Learned estimates of DFT results for known or invented materials:

Calculations on chalcopyrite MgSnSb2 with ML-r2SCAN with spin–orbit coupling yield a r2SCAN gap with the coupling of 0.59 eV.
Calculations on Cs4Pd(PO4)2 (C2/m) with ML-r2SCAN with spin–orbit coupling yield a r2SCAN gap with the coupling of 2.32 eV.
Calculations on NaUCl14 (P1) with ML-r2SCAN with spin–orbit coupling yield a r2SCAN gap with the coupling of 1.35 eV.
With ML-r2SCAN with spin–orbit coupling, we obtain for TlC3NH4Cl2 (P-1) a r2SCAN gap with the coupling of 2.73 eV.
With ML-r2SCAN with spin–orbit coupling, we obtain for LiMg3UHg9O15 (P-1) a r2SCAN gap with the coupling of 1.59 eV.
Calculations on As4S10 (P3) with ML-r2SCAN with spin–orbit coupling yield a r2SCAN gap with the coupling of 1.98 eV.
Calculations on BaY2SiO3N2 (I4cm) with ML-r2SCAN with spin–orbit coupling yield a r2SCAN gap with the coupling of 3.08 eV.
Calculations on La3AgSiSe7 (P63) with ML-r2SCAN with spin–orbit coupling yield a r2SCAN gap with the coupling of 1.78 eV.